# Estimates from a network trained on simulations for materials that may not exist (not calculations)

Calculations on the Sn(100)–1L-BiOCl interface with ML-r2SCAN+rVV10 with HSE06 band edges (remark: this method failed a lab check) yield a barrier height ΦBn of -0.23 eV.
Calculations on monolayer MoSSe (Se side down) on ZrSiS with ML-r2SCAN+rVV10 with HSE06 band edges (remark: this method failed a lab check) yield a barrier height ΦBn of 1.25 eV.